Estimates from a network trained on simulations (not simulated directly):

Calculations on AgBr8K2NaSr2 (No. 62) with ML-r²SCAN+rVV10 yield a predicted rate of change of the minimum vertical gap with the natural logarithm of volume of -1.36 eV.